* largely disordered AlY/a-HfO2 stack, with 2 O/nm² at the interface: ML-DFT-r2SCAN (remark: a learned potential made the glass) work of separation W_sep without relaxation 3.46 J/m²
* crystalline Nb3Pt/a-ZrO2 stack: ML-DFT-r2SCAN (remark: a learned potential made the glass) work of separation W_sep without relaxation 3.56 J/m²
* Cd3Sr/a-HfO2 stack: ML-DFT-r2SCAN (remark: a learned potential made the glass) work of separation W_sep without relaxation 1.78 J/m²
* Bi3Ba on amorphous HfSiO4 with 2 O/nm² between them: ML-DFT-r2SCAN (remark: a learned potential made the glass) work of separation W_sep without relaxation 1.44 J/m²
* largely disordered HfY/a-SiO2 stack: ML-DFT-r2SCAN (remark: a learned potential made the glass) work of separation W_sep without relaxation 3.91 J/m²
* Tl3In on amorphous HfO2: ML-DFT-r2SCAN (remark: a learned potential made the glass) work of separation W_sep without relaxation 0.35 J/m²
* Mg3Sb/a-Al2O3 stack: ML-DFT-r2SCAN (remark: a learned potential made the glass) work of separation W_sep without relaxation 1.66 J/m²
* Ca3Sr on amorphous SiO2: ML-DFT-r2SCAN (remark: a learned potential made the glass) work of separation W_sep without relaxation 3.21 J/m²
* SrZr/a-HfSiO4 stack: ML-DFT-r2SCAN (remark: a learned potential made the glass) work of separation W_sep without relaxation 2.53 J/m²
* MnRu on amorphous Al2O3: ML-DFT-r2SCAN (remark: a learned potential made the glass) work of separation W_sep without relaxation 1.65 J/m²
* largely disordered NiZr/a-HfO2 stack: ML-DFT-r2SCAN (remark: a learned potential made the glass) work of separation W_sep without relaxation 3.82 J/m²
* Tc3Ru on amorphous ZrO2: ML-DFT-r2SCAN (remark: a learned potential made the glass) work of separation W_sep without relaxation 2.60 J/m²
* crystalline MoAlC2/a-Al2O3 stack: ML-DFT-r2SCAN (remark: a learned potential made the glass) work of separation W_sep without relaxation 2.01 J/m²
* Ru3Hf/a-ZrO2 stack: ML-DFT-r2SCAN (remark: a learned potential made the glass) work of separation W_sep without relaxation 3.05 J/m²
* largely disordered Zr3Ca/a-Al2O3 stack: ML-DFT-r2SCAN (remark: a learned potential made the glass) work of separation W_sep without relaxation 4.12 J/m²
* crystalline Tc3Mo/a-HfSiO4 stack, with 4.5 O/nm² at the interface: ML-DFT-r2SCAN (remark: a learned potential made the glass) work of separation W_sep without relaxation 1.44 J/m²
* crystalline Hf3Y/a-Al2O3 stack: ML-DFT-r2SCAN (remark: a learned potential made the glass) work of separation W_sep without relaxation 4.24 J/m²
* crystalline Pd3HfC4/a-Al2O3 stack: ML-DFT-r2SCAN (remark: a learned potential made the glass) work of separation W_sep without relaxation 1.49 J/m²
* Be3Ti/a-HfO2 stack: ML-DFT-r2SCAN (remark: a learned potential made the glass) work of separation W_sep without relaxation 3.49 J/m²
* Ca3W/a-SiO2 stack: ML-DFT-r2SCAN (remark: a learned potential made the glass) work of separation W_sep without relaxation 3.11 J/m²
* Ba3Hf/a-SiO2 stack: ML-DFT-r2SCAN (remark: a learned potential made the glass) work of separation W_sep without relaxation 2.95 J/m²
* crystalline Mo3Nb/a-Al2O3 stack, with 4.5 O/nm² at the interface: ML-DFT-r2SCAN (remark: a learned potential made the glass) work of separation W_sep without relaxation 1.96 J/m²
* crystalline NbOsC2/a-Al2O3 stack, with 4.5 O/nm² at the interface: ML-DFT-r2SCAN (remark: a learned potential made the glass) work of separation W_sep without relaxation 2.18 J/m²
* Pd3Hf/a-Al2O3 stack, with 7 O/nm² at the interface: ML-DFT-r2SCAN (remark: a learned potential made the glass) work of separation W_sep without relaxation 3.23 J/m²
* CoNi/a-ZrO2 stack, with 4.5 O/nm² at the interface: ML-DFT-r2SCAN (remark: a learned potential made the glass) work of separation W_sep without relaxation 2.67 J/m²
* AgCa/a-HfO2 stack, with 2 O/nm² at the interface: ML-DFT-r2SCAN (remark: a learned potential made the glass) work of separation W_sep without relaxation 2.84 J/m²
* Ta3Sn on amorphous Al2O3: ML-DFT-r2SCAN (remark: a learned potential made the glass) work of separation W_sep without relaxation 0.96 J/m²
* largely disordered MgRu/a-Al2O3 stack, with 2 O/nm² at the interface: ML-DFT-r2SCAN (remark: a learned potential made the glass) work of separation W_sep without relaxation 3.61 J/m²
* largely disordered Os3Ca/a-HfO2 stack: ML-DFT-r2SCAN (remark: a learned potential made the glass) work of separation W_sep without relaxation 3.65 J/m²
* FeMo/a-Al2O3 stack: ML-DFT-r2SCAN (remark: a learned potential made the glass) work of separation W_sep without relaxation 2.32 J/m²
* crystalline Nb3VN4 on amorphous Al2O3 with 7 O/nm² between them: ML-DFT-r2SCAN (remark: a learned potential made the glass) work of separation W_sep without relaxation 3.20 J/m²
* Ti3W/a-ZrO2 stack, with 4.5 O/nm² at the interface: ML-DFT-r2SCAN (remark: a learned potential made the glass) work of separation W_sep without relaxation 4.00 J/m²